A fitted model's guesses for real and hypothetical materials (not first-principles results).

## Ca2Sn2Sb3P in C2, (100) surface
ML-DFT (r2SCAN) results
surface energy: 0.4 J/m2